Machine-learning estimates, not calculations

When an aluminum dopant on a silicon site neighboring an interstitial hydrogen atom in α-quartz silica (space group No. 154) is calculated with ML-hybrid DFT (HSE06) (remark: shallow levels aren't counted), the (0/2-) thermodynamic transition level above the valence band edge is 6.41 eV.
We ran surrogate hybrid DFT (HSE06) on a phosphorus dopant on a zinc site neighboring an interstitial beryllium atom in zinc oxide (ZnO) (remark: shallow levels aren't counted) and found that its (3+/2+) thermodynamic transition level below the conduction band edge is 0.53 eV.
When an yttrium dopant on a tungsten site neighboring an interstitial carbon atom in 2H-tungsten disulfide is calculated with ML-estimated hybrid DFT (HSE06), the binding energy (energy released on pairing) for Y_W (q = -1) + C_i (q = +1) -> (Y_W-C_i) (q = 0) is 2.04 eV.
When an indium dopant on a carbon site neighboring a silicon antisite on the carbon site in 4H-silicon carbide (space group No. 186) is calculated with ML-predicted hybrid DFT (HSE06) (remark: shallow levels aren't counted), the (2+/+) thermodynamic transition level above the valence band edge is 0.46 eV.
We ran estimated hybrid DFT (HSE06) on a niobium dopant on a hafnium site neighboring an interstitial copper atom in monoclinic hafnium oxide (space group No. 14) (remark: shallow levels aren't counted) and found that its (2+/+) thermodynamic transition level above the valence band edge is 3.43 eV.
We ran ML-estimated hybrid DFT (HSE06) on a substitutional silicon atom neighboring an interstitial nickel atom in germanium (Ge) and found that its binding energy (energy released on pairing) for E_F at the VBM is 0.1 eV.
When S migration by the interstitial mechanism in YF3 (space group Pnma) (orthorhombic, charge -2) is calculated with ML-DFT (r2SCAN), the migration barrier is 1.12 eV.
We ran ML-estimated hybrid DFT (HSE06) on Lu migration by the vacancy mechanism in Sc2O3 (space group Ia-3) (bixbyite, on Sc's site, paired with a vacancy of Sc, charge -3) and found that its migration barrier is 2.89 eV.
We ran surrogate hybrid DFT (HSE06) on interstitial Cu next to interstitial Fe in α-Al2O3 (space group R-3c) and found that its binding energy (energy released on pairing) for Cu_i (q = +3) + Fe_i (q = +3) -> (Cu_i-Fe_i) (q = +6) is -2.28 eV.
We ran ML-estimated hybrid DFT (HSE06) on a nitrogen dopant on an oxygen site neighboring an yttrium dopant on a gallium site in beta-gallium oxide (remark: shallow levels aren't counted) and found that its (0/-) thermodynamic transition level above the valence band edge is 2.39 eV.
We ran ML-hybrid DFT (HSE06) on a sodium dopant on a silicon site neighboring an interstitial sodium atom in beta-silicon nitride (remark: shallow levels aren't counted) and found that its (+/0) thermodynamic transition level above the valence band edge is 0.41 eV.
We ran estimated hybrid DFT (HSE06) on a selenium dopant on a nitrogen site neighboring a zinc dopant on an aluminum site in aluminum nitride (AlN) and found that its binding energy (energy released on pairing) for Se_N (q = +1) + Zn_Al (q = +1) -> (Se_N-Zn_Al) (q = +2) is 1.6 eV.
We ran ML-predicted hybrid DFT (HSE06) on a chlorine dopant on an oxygen site neighboring a tungsten dopant on a zirconium site in monoclinic zirconia (space group No. 14) (remark: shallow levels aren't counted) and found that its (2+/+) thermodynamic transition level above the valence band edge is 3.18 eV.
When a calcium dopant on a gallium site neighboring an arsenic vacancy defect in gallium arsenide (GaAs) is calculated with ML-estimated hybrid DFT (HSE06), the binding energy (energy released on pairing) for Ca_Ga (q = -1) + v_As (q = -1) -> (Ca_Ga-v_As) (q = -2) is 0.61 eV.
When an aluminum dopant on a cerium site neighboring an interstitial manganese atom in cubic ceria is calculated with estimated hybrid DFT (HSE06) (remark: shallow levels aren't counted), the (5+/4+) thermodynamic transition level above the valence band edge is 0.68 eV.
When interstitial Fe next to interstitial O in diamond cubic Si (space group Fd-3m) is calculated with ML-estimated hybrid DFT (HSE06) (remark: shallow levels aren't counted), the (+/0) thermodynamic transition level above the valence band edge is 0.75 eV.
We ran ML-hybrid DFT (HSE06) on a copper dopant on an indium site neighboring an yttrium dopant on an indium site in bixbyite indium oxide (space group No. 206) and found that its binding energy (energy released on pairing) for Cu_In (q = 0) + Y_In (q = 0) -> (Cu_In-Y_In) (q = 0) is 0.16 eV.
When a carbon dopant on an oxygen site neighboring a calcium dopant on a lanthanum site in A-lanthanum oxide is calculated with ML-predicted hybrid DFT (HSE06) (remark: shallow levels aren't counted), the (+/-) thermodynamic transition level above the valence band edge is 3.28 eV.
We ran ML-estimated hybrid DFT (HSE06) on a hafnium dopant on a gallium site neighboring a gallium interstitial in gallium nitride (GaN) and found that its binding energy (energy released on pairing) for neutral defects is 0.65 eV.
We ran ML-hybrid DFT (HSE06) on a sulfur dopant on an oxygen site neighboring a zinc dopant on a germanium site in α-quartz germanium dioxide (space group No. 152) and found that its binding energy (energy released on pairing) for E_F at midgap is 2.01 eV.
When W migration by the interstitial mechanism in Si2N2O (space group Cmc21) (orthorhombic, charge 0) is calculated with estimated DFT (r2SCAN), the migration barrier is 0.92 eV.
We ran ML-predicted DFT (r2SCAN) on vacancy-mediated rhenium diffusion on the silicon sublattice in fluorite-type cobalt disilicide and found that its migration barrier is 2.24 eV.
When a phosphorus dopant on a sulfur site neighboring an interstitial nitrogen atom in molybdenite (molybdenum disulfide) (space group No. 194) is calculated with ML-estimated hybrid DFT (HSE06), the binding energy (energy released on pairing) for P_S (q = -1) + N_i (q = +1) -> (P_S-N_i) (q = 0) is 1.36 eV.
We ran ML-predicted hybrid DFT (HSE06) on a phosphorus dopant on a nitrogen site neighboring an yttrium dopant on a boron site in hexagonal boron nitride (remark: shallow levels aren't counted) and found that its (0/-) thermodynamic transition level above the valence band edge is 4.67 eV.